Surrogate-model predictions

formula, theory, remark, work of separation [J/m²]
Al(001) on SrF2(110) (fluorite structure), ML-r²SCAN+rVV10, this method failed a lab check: a work of adhesion's change between two substrates, 0.42
Ir(001) in contact with ZnGa₂O₄(001), ML-r²SCAN+rVV10, this method failed a lab check: a work of adhesion's change between two substrates, 1.57
Sm₂O₂S(0001) grown on KCuO₂(010), ML-r²SCAN+rVV10, -, 0.18
HfN(100) grown on PbSe(100), ML-r²SCAN+rVV10, this method failed a lab check: work of separation, 1.62
I4/mcm TiSb2(112) on R3m MoS2(0001), ML-r²SCAN+rVV10, this method failed a lab check: work of separation, 0.48
Lu(101̄0) grown on PdTe₂(0001), ML-r²SCAN+rVV10, -, 2.73
P-3m1 PdTe2(0001) on Fm-3m HgF2(111), ML-r²SCAN+rVV10, this method failed a lab check: work of separation, 0.8
Hf₃Ge₂(110) grown on BaPd(111), ML-r²SCAN+rVV10, -, 2.37